Estimates for ideal, clean interfaces

Crystal; Theory; Remark; Interfacial work of separation [J/m2]
C2/m NbAs2(10-1) on P43212 ZnP2(001); estimated r2SCAN+rVV10; this method failed a lab check: work of separation; 0.8
InAs(111)A [F-43m] grown on Sb2TeSe2(0001) [R3m]; estimated r2SCAN+rVV10; -; 0.3
TiRu(111) [Pm-3m] grown on Nb3Te(111) [Pm-3n]; estimated r2SCAN+rVV10; -; 5.4
BaAg2(011) [Imma] grown on K2SO4(001) [Pnma]; estimated r2SCAN+rVV10; this method failed a lab check: work of separation; 0.5
ZrSi2(021) [Cmcm] grown on Tc(10-10) [P6_3/mmc]; estimated r2SCAN+rVV10; -; 4
Sm2O2S(0001) [P-3m1] grown on SnSe2(0001) [P-3m1]; estimated r2SCAN+rVV10; -; 0.5
PdGe(111) [Pnma] grown on ThO2(111) [Fm-3m]; estimated r2SCAN+rVV10; this method failed a lab check: work of separation; 0.9
Na(110) on ZrO2(001) (tetragonal zirconia structure); estimated r2SCAN+rVV10; this method failed a lab check: a work of adhesion's change between two substrates; 0.8
NbSe2(0001) [P6_3/mmc] grown on LuPd(110) [Pm-3m]; estimated r2SCAN+rVV10; -; 2.2
CdTe(111)B [F-43m] grown on BeO(0001)A [P6_3mc]; estimated r2SCAN+rVV10; -; 0.7
Nb3Au(110) [Pm-3n] grown on Gd2Ti2O7(110) [Fd-3m]; estimated r2SCAN+rVV10; this method failed a lab check: work of separation; 2.1
Fm-3m ScSb(100) on P21/m Pt6Si5(001); estimated r2SCAN+rVV10; -; 2.1
LaMg(100) [Pm-3m] grown on TaAs(001) [I4_1md]; estimated r2SCAN+rVV10; -; 2.9
HoRh(111) [Pm-3m] grown on In(001) [I4/mmm]; estimated r2SCAN+rVV10; -; 2.7
Ir3Si4(100) [Pnma] grown on La4Ti3O12(10-14) [R-3]; estimated r2SCAN+rVV10; this method failed a lab check: work of separation; 1.9
Fm-3m DyH2(111) on Fm-3m HfN(100); estimated r2SCAN+rVV10; -; 1.8
ScGe(010) [Cmcm] grown on V2GaC(10-10) [P6_3/mmc]; estimated r2SCAN+rVV10; -; 1.5
Ag(111) on WB(110) (α-MoB structure); estimated r2SCAN+rVV10; this method has passed no lab check, and failed one on pairs that react; 2.2
InAs(100) [F-43m] grown on BiOF(001) [P4/nmm]; estimated r2SCAN+rVV10; -; 0.4
WC(11-20) [P-6m2] grown on ZnSb(010) [Pbca]; estimated r2SCAN+rVV10; this method failed a lab check: work of separation; 2
Pd2Si(10-10) [P-62m] grown on NdZn(110) [Pm-3m]; estimated r2SCAN+rVV10; -; 2.9
R-3m PtCoO2(0001) on I4/mmm MoSi2(101); estimated r2SCAN+rVV10; -; 5.8
Zr(0001) [P6_3/mmc] grown on TaB2(10-11) [P6/mmm]; estimated r2SCAN+rVV10; -; 4.3
P6/mmm NbB2(0001) on Fm-3m Al(111); estimated r2SCAN+rVV10; -; 4
Ba2Bi2O5(10-1) [P2_1/c] grown on Si3N4(10-10) [P6_3/m]; estimated r2SCAN+rVV10; -; 1.7
interface between Cu(111) and Al-ended Ti2AlN(0001); estimated r2SCAN+rVV10; this method has passed no lab check, and failed one on pairs that react; 3.3
CrB4(100) [Pnnm] grown on ZnIn2Se4(100) [I-4]; estimated r2SCAN+rVV10; this method failed a lab check: work of separation; 1.9
NbTe4(110) [P4/mcc] grown on HfSiO4(101) [I4_1/amd]; estimated r2SCAN+rVV10; this method failed a lab check: work of separation; 0.5
Ti2N(111) [P4_2/mnm] grown on ZrN(100) [Fm-3m]; estimated r2SCAN+rVV10; -; 2.6
Pca21 ZrO2(110) on P4/nmm NdOCl(001); estimated r2SCAN+rVV10; -; 0.9
PdCoO2(0001) [R-3m] grown on CdSe(110) [F-43m]; estimated r2SCAN+rVV10; this method failed a lab check: work of separation; 2.2
Cu(100) [Fm-3m] grown on YB12(100) [Fm-3m]; estimated r2SCAN+rVV10; -; 3